Fe4Zr3O12 in Pmma by ML-r2SCAN -> direction-averaged phonon thermal conductivity of the isotopically pure crystal at room temperature from the Boltzmann transport equation with r2SCAN 4 W m-1 K-1
Li$_{3}$Fe$_{8}$SnF$_{24}$ in F222 by ML-r2SCAN+U -> formation energy -2.7 eV per atom
junction between Zn$_{x}$Cd$_{1-x}$Se (x = 0.3125) and In$_{0.0625}$Al$_{0.9375}$As$_{0.875}$Sb$_{0.125}$ on Al$_{0.9375}$Ga$_{0.0625}$Sb(001) by ML-HSE06 + spin-orbit coupling (remark: this method failed a lab check) -> CBO (In$_{0.0625}$Al$_{0.9375}$As$_{0.875}$Sb$_{0.125}$ − Zn$_{0.3125}$Cd$_{0.6875}$Se) 0.6 eV
ordered AgGaSe$_{1.5}$S$_{0.5}$ in C2, vacancy on the Ag sublattice by ML-HSE06 (remark: further charges may be stable) -> (0/-) CTL above the VBM 0.0 eV
two-layer ZnCu$_{3}$Cl$_{2}$(OH)$_{6}$ slab by ML-r2SCAN+rVV10 (remark: this method failed a lab check) -> work of separation 0.74 J/m2
CaZrO$_{3}$ in Pnma, native Ca interstitial by ML-HSE06 (remark: further charges may be stable) -> (+/0) CTL above the VBM 5.5 eV
La$_{10}$MnS$_{19}$O in P1 by ML-r2SCAN, quasi-harmonic to first order -> r²SCAN orientation-averaged coefficient of linear thermal expansion at room temperature 12 10⁻⁶/K
AlNiSe$_{3}$ in P2$_{1}$/m by ML-r2SCAN -> shear modulus 17 GPa